Machine-learning estimates, not calculations

One Ag atom in place of a host Ga atom and a single H interstitial side by side in β-Ga2O3 was studied in ML-HSE06, where its fixed-charge binding energy for Ag_Ga(+1) + H_i(+1) → Ag_Ga–H_i(+2) equals 0.12 eV.